Rough figures, taken from calculations and perturbed at random

compound & case & functional & binding energy (positive if they attract) (Mg_Al(-1) + H_i(-1) → Mg_Al–H_i(-2)) [eV] \\
\hline
θ-Al2O3 & H interstitial and substitutional Mg on the Al site on neighbouring sites & approximate HSE06 & -0.61 \\